{"compound": "tetragonal AlIrSr", "space_group": "P4/nmm, No. 129", "method": "ML-HSE06 hybrid DFT", "estimated energy band gap [eV]": 0.00}
{"compound": "K2YbCdP2", "space_group": "P-4m2", "method": "ML-HSE06 hybrid DFT", "estimated energy band gap [eV]": 1.15}
{"compound": "amorphous Hf56Ta26Pb18 oxide", "method": "ML-r2SCAN meta-GGA", "remark": "a learned potential made the glass", "static dielectric constant": 19.9}
{"compound": "amorphous Zr52Sb36In12 oxide", "method": "ML-r2SCAN+rVV10", "remark": "a learned potential made the glass", "mass density [g/cm³]": 5.68}
{"compound": "monoclinic Mn2NpB2(11-1) slab", "space_group": "Cm, No. 8", "method": "ML-r2SCAN meta-GGA", "E_vac − EF [eV]": 3.19}
{"compound": "monoclinic TiLi11P5(111) slab", "space_group": "Cm, No. 8", "method": "ML-r2SCAN meta-GGA", "E_surf [J/m2]": 0.59}
{"compound": "tetragonal Au4Ta(121) slab", "space_group": "I4/m, No. 87", "method": "ML-r2SCAN+rVV10", "E_surf [J/m2]": 1.52}
{"compound": "Cd5Fe4Pd", "space_group": "Pm", "method": "ML-r2SCAN meta-GGA", "K0 [GPa]": 92}
{"compound": "BaZrO3/La0.5Bi0.5ScO3 heterojunction, strained to PrScO3 (001)", "method": "an ML model of a dielectric-dependent hybrid + SOC", "remark": "this method failed a lab check", "band offset VBM(BaZrO3) − VBM(La0.5Bi0.5ScO3) [eV]": -1.19}
{"compound": "amorphous Al–O–N (45.8 at.% Al, 24.9 at.% O and 29.2 at.% N)", "method": "ML-r2SCAN meta-GGA", "remark": "a learned potential made the glass", "static dielectric constant": 9.5}
{"compound": "monoclinic Ta2MnTe2Se4", "space_group": "Pc, No. 7", "method": "ML-r2SCAN+rVV10", "shear modulus G [GPa]": 21.8}
{"compound": "LaRhCuSn2", "space_group": "P21/m", "system": "(201) surface", "method": "ML-r2SCAN meta-GGA", "E_vac − EF [eV]": 3.90}
{"compound": "hexagonal NaCsO2(0001) slab", "space_group": "P63/mmc, No. 194", "method": "ML-r2SCAN meta-GGA", "E_surf [J/m2]": 0.27}
{"compound": "amorphous Cu79Hf21 oxide", "method": "ML-r2SCAN meta-GGA", "remark": "a learned potential made the glass", "static dielectric constant": 15.5}
{"compound": "tetragonal ZnPt2SrSi", "space_group": "P4/nmm, No. 129", "method": "ML-r2SCAN meta-GGA", "formation energy per atom [eV/atom]": -0.91}
{"compound": "orthorhombic BiNd5Se4(010) slab", "space_group": "Immm, No. 71", "method": "ML-r2SCAN meta-GGA", "E_surf [J/m2]": 0.49}
{"compound": "VPd3 contact on ZnO (0001)", "method": "ML-r2SCAN with HSE06 band edges", "remark": "this method failed a lab check", "electron injection barrier [eV]": -0.58}
{"compound": "triclinic Nb8Ag5O24", "space_group": "P1, No. 1", "method": "ML-PBEsol+U", "ε(0)": 58.8}
{"compound": "trigonal Ru4BiLaO14", "space_group": "P312, No. 149", "method": "ML-r2SCAN+rVV10", "shear modulus G [GPa]": 43.2}
{"compound": "monoclinic V2Y2O7", "space_group": "C2, No. 5", "method": "ML-r2SCAN+U", "electron band mass [m_e]": 4.4}
{"compound": "amorphous Ge23Sb9Se55Te13", "method": "ML-r2SCAN+rVV10", "remark": "a learned potential made the glass", "energy of formation [eV/atom]": -0.15}
{"compound": "Ni (111) bonded to KCl (110) (rock salt type)", "method": "ML-r2SCAN+rVV10 with HSE06 band edges", "electron injection barrier [eV]": 2.52}
{"compound": "rhombohedral Bi4In2Ni5Ag2Te2(01-12) slab", "space_group": "R-3m, No. 166", "method": "ML-RPBE", "RPBE ΔE_ads(*H) [eV]": -0.05}
{"compound": "monoclinic Rb9Cs3Sb4S4O12", "space_group": "P2/c, No. 13", "method": "ML-r2SCANh", "estimated energy band gap [eV]": 3.32}
{"compound": "LiRb3O2", "space_group": "Ibam", "method": "ML-r2SCAN meta-GGA", "formation energy per atom [eV/atom]": -1.24}
{"compound": "amorphous AgSbS (atomic ratio Ag:Sb:S = 14:13:73)", "method": "ML-r2SCAN+rVV10", "remark": "a learned potential made the glass", "mass density [g/cm³]": 3.68}
{"compound": "amorphous CoNiB (atomic ratio Co:Ni:B = 48:38:14)", "method": "ML-r2SCAN meta-GGA", "remark": "a learned potential made the glass", "energy of formation [eV/atom]": 0.05}
{"compound": "monoclinic La2Sc3N4", "space_group": "C2/m, No. 12", "method": "ML-r2SCAN meta-GGA", "shear modulus G [GPa]": 82}
{"compound": "Cs2SeO4", "space_group": "Pnma", "method": "ML-r2SCAN+rVV10", "estimated energy band gap [eV]": 4.91}
{"compound": "Cu (111)/ML antimonene", "method": "ML-r2SCAN+rVV10", "energy per unit area to separate the interface into unrelaxed slabs [J/m2]": 1.23}
{"compound": "trigonal V4Ba9Sb2S24", "space_group": "P-3m1, No. 164", "system": "neutral sulfur vacancy defect (Va_S), S-rich", "method": "ML-r2SCAN meta-GGA", "defect formation enthalpy ΔHf [eV]": 0.30}
{"compound": "triclinic Sc3Sn2P2Rh4", "space_group": "P1, No. 1", "method": "ML-r2SCAN meta-GGA", "formation energy per atom [eV/atom]": -1.03}